Rough figures, taken from calculations and perturbed at random.

The electron barrier height that approximate r²SCAN+rVV10 with HSE06 band edges assigns to P-62m Yb3Si5(10-11) on I4/mmm SrO2(001) (remark: this method failed a lab check: a barrier's change between two metals on one substrate) is about 1.6 eV.
The approximate r²SCAN with HSE06 band edges result for the electron barrier height of the LaSn3/diamond (001) interface (remark: this method failed its lab check) is about 4.61 eV.
In this work, the electron barrier height for a CoGa (110) contact on AgScO2 (0001) (remark: this method failed a lab check: a barrier's change between two metals on one substrate) at the approximate r²SCAN+rVV10 with HSE06 band edges level is 3.3 eV.
The short answer is that the approximate r²SCAN+rVV10 with HSE06 band edges electron barrier height for monolayer ZrSe2 on Ga(010) (remark: this method failed a lab check: a barrier's change between two contacts, against spectra) is about 0.43 eV.
The approximate r²SCAN+rVV10 with HSE06 band edges prediction for the electron barrier height of Au(001) on MgF2(100) (rutile structure) is 3.43 eV.
If approximate r²SCAN with HSE06 band edges is used for the CoZn13/Ge (111) interface (remark: this method failed its lab check), the resulting electron barrier height is about 1.21 eV.
When P4/mbm YB4(100) on I-42d AgInS2(101) (remark: this method failed a lab check: a barrier's change between two metals on one substrate) is treated with approximate r²SCAN+rVV10 with HSE06 band edges, the electron barrier height is -0.2 eV.
Note that the approximate r²SCAN+rVV10 with HSE06 band edges electron barrier height for a Co2MnSi (110) contact on ZnSe (110) (remark: this method failed a lab check: a barrier's change between two metals on one substrate) is about 0.1 eV.
The approximate r²SCAN+rVV10 with HSE06 band edges number for the electron barrier height of monolayer GaSe/Ru (10-11) (remark: this method failed a lab check: a barrier's change between two contacts, against spectra) is 1.10 eV.
Approximate r²SCAN with HSE06 band edges electron barrier height for Lu3Si5 on Si(111), with segregated S (remark: this method failed its lab check): about 0.0 eV.
Applied to monolayer SnS2 on Pt(111) (remark: this method failed a lab check: a barrier's change between two contacts, against spectra), approximate r²SCAN+rVV10 with HSE06 band edges gives the electron barrier height as 0.08 eV.
Going by approximate r²SCAN with HSE06 band edges, the electron barrier height for the HfNi2Si2/AlP (001) interface (remark: this method failed its lab check) should be 0.6 eV.
The electron barrier height for the Zr/AlN (10-10) interface (remark: this method failed its lab check), according to approximate r²SCAN with HSE06 band edges, is 2.7 eV.
Approximate r²SCAN with HSE06 band edges | the Ti5Ge3/4H-SiC (0001) interface (remark: this method failed its lab check) | electron barrier height | about 0.7 eV
If you need the electron barrier height for the Co2Si/AlGaAs2 (001) interface (remark: this method failed a lab check: a barrier's change between two contacts on one III–V crystal; this method failed a lab check: a barrier's change between two nitrides or other such compounds on Si or Ge), approximate r²SCAN with HSE06 band edges gives about 1.74 eV.
Approximate r²SCAN with HSE06 band edges puts the electron barrier height for the NbRh3/Ge (001) interface (remark: this method failed its lab check) at about 0.10 eV.
Evaluating the electron barrier height for Im-3m Ta(110) on Cmc21 Mg2PN3(100) (remark: this method failed a lab check: a barrier's change between two metals on one substrate) with approximate r²SCAN+rVV10 with HSE06 band edges gives about 2.47 eV.
